# A fitted model's guesses for real and hypothetical materials (not simulated directly)

| compound | space group | method | highest plasma frequency [eV] |
|---|---|---|---|
| Ag4 Au12 Ir1 Pt3 Sn4 | Pmm2 | ML-r²SCAN | 5.6 |
| Al3 Fe1 Pd4 | I4/mmm | ML-r²SCAN | 4.7 |
| Au1 Ca2 N1 Ni1 | P4/mmm | ML-r²SCAN | 4.8 |
| As3 Sc10 Sn3 | P-62m | ML-r²SCAN | 2.1 |
| PuScSn6 | P4/mmm | ML-r²SCAN | 4.4 |
| La2PbHO | I-4m2 | ML-r²SCAN+rVV10 | 3.8 |
| RhAgGe | Ima2 | ML-r²SCAN | 3.4 |
| Fe1 La4 | Fdd2 | ML-r²SCAN | 1.9 |
| Ge1 Se2 Y3 | C2/c | ML-r²SCAN+rVV10 | 4.1 |
| Au1 Cr14 Ga1 | Cmmm | ML-r²SCAN | 2.5 |
| HfSb3 | Pmm2 | ML-r²SCAN+rVV10 | 4.6 |
| Ba2 Ga3 Mg3 Ti3 | I4/mmm | ML-r²SCAN | 2.4 |
| Al9 C8 Nb1 Zr1 | P4/mmm | ML-r²SCAN | 3.7 |
| Dy1 Ge2 La12 Pt1 Tl9 | Amm2 | ML-r²SCAN | 2.0 |
| CoNi6Pt5 | Immm | ML-r²SCAN | 5.9 |
| Cu2 Pd1 | C2/m | ML-r²SCAN | 6.8 |